Ca6NiAu intermetallic [#200] / ML-DFT (r2SCAN) / Drude plasma energy ħΩ_p 2.55 eV